Machine-learning estimates, not calculations

ML-r2SCAN+rVV10 run on trigonal CaMg2N2(0001)/hexagonal LaSeF(0001) stack finished: work per unit area to separate the interface into two free surfaces = 0.58 J m-2
ML-r2SCAN+rVV10 run on antifluorite Ir2P(100)/monoclinic ZnAs2(100) stack (remark: this method failed a lab check: work of separation) finished: work per unit area to separate the interface into two free surfaces = 2.89 J m-2
ML-r2SCAN+rVV10 run on Fm-3m HfN(100) on Imm2 Cu2GeTe3(010) finished: work per unit area to separate the interface into two free surfaces = 1.07 J m-2
ML-r2SCAN+rVV10 run on tetragonal Fe2B(001)/pyrochlore Gd2Ti2O7(100) stack (remark: this method failed a lab check: work of separation) finished: work per unit area to separate the interface into two free surfaces = 1.72 J m-2
ML-r2SCAN+rVV10 run on P21/m Pt6Si5(001) on P63/mmc Co(10-10) finished: work per unit area to separate the interface into two free surfaces = 4.27 J m-2
ML-r2SCAN+rVV10 run on tetragonal MoSi2(001)/tetragonal Y2BiO2(103) stack finished: work per unit area to separate the interface into two free surfaces = 1.63 J m-2
ML-r2SCAN+rVV10 run on CuAu(101)/CeO2(110) (remark: this method failed a lab check: a work of adhesion's change between two substrates) finished: reversible work per unit area to separate the interface into two free surfaces = 1 J m-2
ML-r2SCAN+rVV10 run on cubic Sc2O3(100)/orthorhombic SrCaSn(100) stack finished: work per unit area to separate the interface into two free surfaces = 1.97 J m-2
ML-r2SCAN+rVV10 run on bcc W(100)/tetragonal MgF2(100) stack (remark: this method failed a lab check: work of separation) finished: work per unit area to separate the interface into two free surfaces = 0.9 J m-2
ML-r2SCAN+rVV10 run on Pb(111)/IrSi(011) (remark: this method has passed no lab check, and failed one on pairs that react) finished: reversible work per unit area to separate the interface into two free surfaces = 1.53 J m-2
ML-r2SCAN+rVV10 run on R-3m AgScO2(01-12) on Pa-3 RuTe2(100) finished: work per unit area to separate the interface into two free surfaces = 0.64 J m-2
ML-r2SCAN+rVV10 run on α-V2C(110)/cubic Yb(100) stack finished: work per unit area to separate the interface into two free surfaces = 2.55 J m-2